Approximate values from a learned model for known or invented materials (not first-principles results):

an ML model of a dielectric-dependent hybrid + spin-orbit coupling gives the junction between KxNa1−xNbO3 (x = 0.5) and AgTaxNb1−xO3 (x = 0.25), (001) orientation, at the in-plane lattice constant of La0.5Y0.5ScO3 (remark: this method failed a lab check) a CBM of AgTa0.25Nb0.75O3 relative to K0.5Na0.5NbO3 of 0.0 eV. ML-r2SCAN+rVV10 with HSE06 band edges gives monolayer ZrS3 on TiN(100) (remark: this method failed a lab check) an Ec − EF at the interface of 0.2 eV. ML-r2SCAN meta-GGA gives Y8ScIn3H12O12 (space group P21) (remark: without LO-TO splitting) a highest Γ-point phonon frequency of 1637 cm-1. ML-r2SCAN+rVV10 with HSE06 band edges predicts that a cubic LaRu2(111)/trigonal Ge2Sb2Te5(0001) stack (remark: this method failed a lab check) has an Ec − EF at the interface of 0.1 eV. ML-r2SCAN+rVV10 with HSE06 band edges predicts that Cu incorporated on the Cd sublattice in Cd2ZnTe2Se (space group Cmc21, orthorhombic) (remark: further charges may be stable) has a (+1/0) charge transition level above the VBM of 0.0 eV. ML-HSE06 hybrid DFT gives InSb3O9 (space group C2/c, monoclinic) a predicted VBM–CBM gap of 2.7 eV. ML-r2SCAN+rVV10 predicts that non-crystalline As0.17Sb0.33Te0.16S0.34 (remark: a learned potential made the glass) has an elastic modulus (E) of 21 GPa. ML-r2SCAN and HSE06 gives TlCu3O2(SeO3)2Cl (space group P21/m, monoclinic) a high-frequency dielectric constant ε∞ of 3.8. ML-HSE06 + spin-orbit coupling predicts that Hg0.125Mg0.875S/In0.5Al0.375Ga0.125P on GaAs(001) (remark: this method failed a lab check) has a CBM of In0.5Al0.375Ga0.125P relative to Hg0.125Mg0.875S of 0.2 eV. ML-r2SCAN+rVV10 predicts that the HfSiS–1L TiS3 interface has an energy per unit area to separate the interface into unrelaxed slabs of 0.3 J/m^2. ML-r2SCAN meta-GGA gives the (20-1) surface of GdO(OH) (space group P21/m) a surface energy σ of 0.6 J/m^2. ML-r2SCAN+rVV10 predicts that the (10-3) surface of TlInZnCl3 (space group P21/m) has a surface energy σ of 0.2 J/m^2. ML-r2SCAN meta-GGA gives Rb2CeUO6 (space group Fm-3m) (remark: without LO-TO splitting) a highest Γ-point phonon frequency of 722 cm-1. ML-r2SCAN+rVV10 with HSE06 band edges gives the La-terminated X1 oxyorthosilicate-type La2SiO5(010)/CoAl(110) interface an Ec − EF at the interface of 2.3 eV. ML-r2SCAN with HSE06 band edges gives As incorporated on the Si sublattice in BeZnSi2P4 (space group I-4, tetragonal) (remark: further charges may be stable) a (+1/0) charge transition level above the VBM of 1.6 eV. ML-HSE06 hybrid DFT gives Sr2LaY7Te2O20 (space group Imm2) a formation energy per atom of -3.0 eV atom⁻¹.